According to ML-r²SCAN+rVV10, the trigonal CaMg2Sb2(0001)/rhombohedral LaAlO3(10-14) interface, fit 3 (remark: this method failed a lab check) has a work of separation of 0.99 J/m². At the ML-r²SCAN+rVV10 level, the orthorhombic CaCl2(110)/hexagonal MgTe(10-10) interface (remark: this method failed a lab check) shows a work of separation of 0.46 J/m².